At the ML-r2SCAN+rVV10 level, gallium(010) on a hafnium monosilicide (210) substrate (remark: this method failed a lab check) shows a work of separation of 2.19 J/m².

At the ML-r2SCAN+rVV10 level, lead(001) on a Mo-terminated trimolybdenum silicide (001) substrate (remark: this method failed a lab check) shows a work of separation of 1.96 J/m².